Learned estimates of DFT results for materials that may not exist (not simulated directly).

| Compound | Symmetry | Theory | Formation enthalpy [eV atom⁻¹] |
|---|---|---|---|
| Mg$_{14}$CuZn | P-6m2, No. 187 | ML-PBEsol | 0.0 |